Sr2Cu4Ge3Sb (space group P-4m2) by ML-DFT (r2SCAN) → elastic constant (C13) 59 GPa
LaTlO2Te (space group I4mm) by ML-DFT (r2SCAN) → elastic constant (C13) 33 GPa
CuSnB₂O₆ (space group P1̄, no. 2) by ML-DFT (r2SCAN) → elastic constant (C13) 95 GPa
Ni₂La₃Ca (space group Pmc2₁, no. 26) by ML-DFT (r2SCAN) → elastic constant (C13) 28 GPa
InCo₃Y₂ (space group P3̄m1, no. 164) by ML-DFT (r2SCAN) → elastic constant (C13) 48 GPa
CaGeV2O8 (space group P-3) by ML-DFT (r2SCAN) → elastic constant (C13) 21 GPa
MoTiNb₄ (space group P3̄m1, no. 164) by ML-DFT (r2SCAN) → elastic constant (C13) 138 GPa
Sc₃NSe₃ (space group Pnma, no. 62) by ML-DFT (r2SCAN) → elastic constant (C13) 41 GPa
AgV₂ (space group Pbcn, no. 60) by ML-DFT (r2SCAN) → elastic constant (C13) 84 GPa
Fe₂PrSrO₅ (space group P4/mmm, no. 123) by ML-r2SCAN+U → elastic constant (C13) 78 GPa
Ir₃Sc₃Na₂O₁₄ (space group P3m1, no. 156) by ML-DFT (r2SCAN) → elastic constant (C13) 85 GPa
AlGa₂LaGe (space group P3̄m1, no. 164) by ML-DFT (r2SCAN) → elastic constant (C13) 51 GPa
MgBi₂O₄ (space group C2/m, no. 12) by ML-DFT (r2SCAN) → elastic constant (C13) 31 GPa
Bi₂Sn₂Sr (space group R3̄m, no. 166) by ML-DFT (r2SCAN) → elastic constant (C13) 25 GPa
Co₈Sr₇Si₉ (space group P4/m, no. 83) by ML-DFT (r2SCAN) → elastic constant (C13) 36 GPa
Ca3PdIn (space group Fmmm) by ML-DFT (r2SCAN) → elastic constant (C13) 26 GPa